Neural-network predictions for materials that may not exist

Formula & Theory & Remark & Φ$_{m}$,eff [eV] \\
\hline
Ru3Ca on amorphous Al2O3 with 4.5 O/nm² between them & ML-r2SCAN & a learned potential made the glass; this method failed a lab check & 3.62 \\
HfO$_{2}$–crystalline MoScN$_{2}$ interface, interfacial oxygen 4.5 nm⁻² & ML-r2SCAN & a learned potential made the glass; this method failed a lab check & 4.97 \\
ZrO$_{2}$–crystalline CuAl interface & ML-r2SCAN & a learned potential made the glass; this method failed a lab check & 3.69 \\
Al$_{2}$O$_{3}$–crystalline MoOs interface, interfacial oxygen 2 nm⁻² & ML-r2SCAN & a learned potential made the glass; this method failed a lab check & 4.67 \\
SiO$_{2}$–Mn$_{3}$Ni interface & ML-r2SCAN & a learned potential made the glass; this method failed a lab check & 4.33 \\
HfO$_{2}$–crystalline Mo$_{3}$TaC$_{4}$ interface & ML-r2SCAN & a learned potential made the glass; this method failed a lab check & 4.26 \\
MoAl on amorphous HfSiO4 & ML-r2SCAN & a learned potential made the glass; this method failed a lab check & 4.02 \\
HfO$_{2}$–Re$_{3}$Ta interface & ML-r2SCAN & a learned potential made the glass; this method failed a lab check & 3.94 \\
HfO$_{2}$–Cr$_{3}$Ca interface & ML-r2SCAN & a learned potential made the glass; this method failed a lab check & 3.28 \\
SiO$_{2}$–Mo$_{3}$Y interface & ML-r2SCAN & a learned potential made the glass; this method failed a lab check & 3.37 \\
HfO$_{2}$–InSi$_{3}$ interface & ML-r2SCAN & a learned potential made the glass; this method failed a lab check & 3.81 \\
SiO$_{2}$–Ti$_{3}$Si interface & ML-r2SCAN & a learned potential made the glass; this method failed a lab check & 3.87 \\
CdLu on amorphous Al2O3 with 7 O/nm² between them & ML-r2SCAN & a learned potential made the glass; this method failed a lab check & 3.58 \\
ZrO$_{2}$–Re$_{3}$Rh interface & ML-r2SCAN & a learned potential made the glass; this method failed a lab check & 4.37 \\
ZrO$_{2}$–BiPb interface & ML-r2SCAN & a learned potential made the glass; this method failed a lab check & 4.23 \\
ZrO$_{2}$–Ru$_{3}$V interface & ML-r2SCAN & a learned potential made the glass; this method failed a lab check & 4.32 \\
ZrO$_{2}$–crystalline Hf$_{3}$YC$_{4}$ interface, interfacial oxygen 7 nm⁻² & ML-r2SCAN & a learned potential made the glass; this method failed a lab check & 3.70 \\
HfO$_{2}$–crystalline Ti$_{3}$Hf interface & ML-r2SCAN & a learned potential made the glass; this method failed a lab check & 3.59 \\
Sr3Al on amorphous Al2O3 with 4.5 O/nm² between them & ML-r2SCAN & a learned potential made the glass; this method failed a lab check & 3.14 \\
HfSiO$_{4}$–crystalline SrTaN$_{2}$ interface, interfacial oxygen 2 nm⁻² & ML-r2SCAN & a learned potential made the glass; this method failed a lab check & 3.91 \\
Sb3Pd on amorphous Al2O3 & ML-r2SCAN & a learned potential made the glass; this method failed a lab check & 4.69 \\
crystalline Ru3Pt on amorphous ZrO2 & ML-r2SCAN & a learned potential made the glass; this method failed a lab check & 4.75 \\
HfO$_{2}$–largely disordered MgNi interface, interfacial oxygen 4.5 nm⁻² & ML-r2SCAN & a learned potential made the glass; this method failed a lab check & 3.77 \\
Al$_{2}$O$_{3}$–PbSi$_{3}$ interface & ML-r2SCAN & a learned potential made the glass; this method failed a lab check & 4.26 \\
SiO$_{2}$–AlFe interface & ML-r2SCAN & a learned potential made the glass; this method failed a lab check & 3.90 \\
HfO$_{2}$–Ta$_{3}$Zn interface & ML-r2SCAN & a learned potential made the glass; this method failed a lab check & 3.77 \\
HfW on amorphous HfO2 & ML-r2SCAN & a learned potential made the glass; this method failed a lab check & 3.55 \\
Al$_{2}$O$_{3}$–largely disordered Al$_{3}$Cu interface, interfacial oxygen 2 nm⁻² & ML-r2SCAN & a learned potential made the glass; this method failed a lab check & 3.53 \\
ZrO$_{2}$–crystalline Ir$_{3}$Ni interface & ML-r2SCAN & a learned potential made the glass; this method failed a lab check & 4.89 \\
HfSiO$_{4}$–GaTa interface & ML-r2SCAN & a learned potential made the glass; this method failed a lab check & 4.36 \\
ZrO$_{2}$–AlAu interface & ML-r2SCAN & a learned potential made the glass; this method failed a lab check & 3.82 \\
ZrO$_{2}$–NbSn interface, interfacial oxygen 2 nm⁻² & ML-r2SCAN & a learned potential made the glass; this method failed a lab check & 4.19 \\